Formula  Method  Remark  Mass per unit volume [g/cc]
non-crystalline Mo$_{55}$Ta$_{21}$Co$_{24}$  ML-DFT (r2SCAN)  a learned potential made the glass  11.6
amorphous Sb18Se75Ca7  ML-r2SCAN+rVV10  a learned potential made the glass  4.7
glassy 48.7Al$_2$O$_3$-19.3La$_2$O$_3$-31.9SiO$_2$ (mol%)  ML-r2SCAN+rVV10  a learned potential made the glass  3.9
glassy 26.6B$_2$O$_3$-38GeO$_2$-35.4SiO$_2$ (mol%)  ML-r2SCAN+rVV10  a learned potential made the glass  2.6
glassy 80.4ZnO-11.7Ga$_2$O$_3$-7.8SnO$_2$ (mol%)  ML-r2SCAN+rVV10  a learned potential made the glass  5.6
glassy W$_{71}$Fe$_{11}$P$_{12}$N$_6$  ML-DFT (r2SCAN)  a learned potential made the glass  16.0
glassy Si$_{0.64}$Mg$_{0.36}$O$_{0.998}$N$_{0.428}$  ML-r2SCAN+rVV10  a learned potential made the glass  2.8
non-crystalline Co$_{72}$Fe$_{17}$B$_{11}$  ML-DFT (r2SCAN)  a learned potential made the glass  8.4
glassy 30.7Ta$_2$O$_5$-39.2TiO$_2$-30.1MgO (mol%)  ML-r2SCAN+rVV10  a learned potential made the glass  6.1
glassy 59GeO$_2$-41TeO$_2$ (mol%)  ML-r2SCAN+rVV10  a learned potential made the glass  4.7
amorphous Hf54Lu30La16 oxide  ML-r2SCAN+rVV10  a learned potential made the glass  8.8
glassy Si$_{0.71}$B$_{0.29}$O$_{0.323}$N$_{1.022}$  ML-r2SCAN+rVV10  a learned potential made the glass  2.7
glassy 44BaO-32GeO$_2$-24SiO$_2$ (mol%)  ML-r2SCAN+rVV10  a learned potential made the glass  4.5
glassy 56.1TiO$_2$-23Li$_2$O-20.9La$_2$O$_3$ (mol%)  ML-r2SCAN+rVV10  a learned potential made the glass  4.6
glassy 66SnO$_2$-29.3SiO$_2$-4.7In$_2$O$_3$ (mol%)  ML-r2SCAN+rVV10  a learned potential made the glass  5.4
glassy 72.6ZrO$_2$-11.7Y$_2$O$_3$-15.6HfO$_2$ (mol%)  ML-r2SCAN+rVV10  a learned potential made the glass  6.0
amorphous Fe56Si44 oxynitride with 28% N  ML-r2SCAN+rVV10  a learned potential made the glass  3.9
glassy Ta$_{39}$Te$_{61}$  ML-r2SCAN+rVV10  a learned potential made the glass  8.5
glassy Si$_{0.61}$La$_{0.2}$Zr$_{0.19}$O$_{1.135}$N$_{0.51}$  ML-r2SCAN+rVV10  a learned potential made the glass  4.1
glassy 53ZnO-29GeO$_2$-18WO$_3$ (mol%)  ML-r2SCAN+rVV10  a learned potential made the glass  5.5
glassy 72.5SnO$_2$-23.8WO$_3$-3.6Ga$_2$O$_3$ (mol%)  ML-r2SCAN+rVV10  a learned potential made the glass  6.5
amorphous In36S33Te31  ML-r2SCAN+rVV10  a learned potential made the glass  5.2
glassy In$_{19}$Se$_{35}$S$_{24}$Te$_{22}$  ML-r2SCAN+rVV10  a learned potential made the glass  4.9
glassy Hf$_{0.61}$La$_{0.25}$Zr$_{0.14}$O$_{1.228}$N$_{0.431}$  ML-r2SCAN+rVV10  a learned potential made the glass  8.2
amorphous Se81Ba19 oxynitride with 45% N  ML-r2SCAN+rVV10  a learned potential made the glass  4.3
amorphous Ta49Ti32Hf19 oxide  ML-r2SCAN+rVV10  a learned potential made the glass  7.0
non-crystalline Ni$_{59}$Si$_{26}$Mg$_{15}$  ML-DFT (r2SCAN)  a learned potential made the glass  6.3
amorphous Ge54Zn25Ga21 oxide  ML-r2SCAN+rVV10  a learned potential made the glass  4.7
amorphous Si81Ir19 oxynitride with 17% N  ML-r2SCAN+rVV10  a learned potential made the glass  3.4
a-Si0.95Zr0.05OxNy (N/(N+O) = 0.07)  ML-r2SCAN+rVV10  a learned potential made the glass  2.4
amorphous Y57Ca43 oxynitride with 31% N  ML-r2SCAN+rVV10  a learned potential made the glass  4.1
non-crystalline Fe$_{46}$Co$_{39}$B$_{15}$  ML-DFT (r2SCAN)  a learned potential made the glass  7.9